Estimates, from a fitted model

Columns: ML-estimated band gap [electron volts]; ML-estimated maximum zone-centre phonon frequency [cm⁻¹]; ML-estimated Debye temperature [K]; ML-estimated formation enthalpy [eV/atom]
InHg4As4Br2 is 1.46 257 147 -0.26
CuIn0.27Ga0.73S1.95Te0.05 (I-42d) is 2.05 368 317 -0.69
Sr0.05Pb0.95Se is 0.30 48.2 169 -0.56
Mg0.1Ga1.9O3 is 5.08 772 560 -2.30
Li2Ge0.7Si0.3TeO6 is 4.75 862 525 -1.96
Nb2ZnSe6 is 0.67 302 212 -0.83
Rb3La3Sc4Zn3S15 is 2.60 390 290 -1.96
Ca3CdIrO6 (R-3c) is 0.91 651 372 -2.32
BaZnGeS4 is 3.55 443 254 -1.28
NaGaGe3S8 is 3.12 462 255 -0.70
Si2Bi3NO11 is 3.46 1370 306 -1.77
SnSb1.9As0.1Te4 (R-3m) is 0.37 164 169 -0.21
RbIn1.3W0.7O6 is 3.43 965 279 -1.70
Hf0.12Zr1.88N2Se (P6_3/mmc) is 2.43 617 450 -1.86
Ca3Y8Mn3Ir2O25 is 1.11 702 458 -2.99
CsPS2 is 2.93 536 143 -0.83
Ba2Nb2O7 is 3.80 857 372 -3.18
Lu0.52Er0.48VO4 is 3.65 906 410 -3.15
Ba2GdGaS5 is 3.17 392 253 -2.03
MgAsS3 is 2.70 439 279 -0.75
Na1.9Li0.1MgInF7 is 7.60 610 375 -3.17
Cs2RbIrN6C6 is 6.30 2164 166 -0.27
Mn(TeO3)2 is 2.50 760 339 -1.44
NaAsSe0.3S1.7 is 2.08 388 226 -0.67
NaAs is 1.11 251 242 -0.40
Cs2Ir0.2Pt0.8Cl6 is 1.63 349 126 -1.45
Si0.73Sn0.27 is 0.83 479 405 0.04
BaMgGeSe4 is 2.48 345 204 -1.28
Cs3Sn2P5S18 (Cc) is 2.81 606 186 -0.66
In0.5Sn0.5Te is 0.41 121 173 -0.33
BiCaOS is 1.33 519 219 -1.78
K3Sb2Br9 is 2.48 213 141 -1.23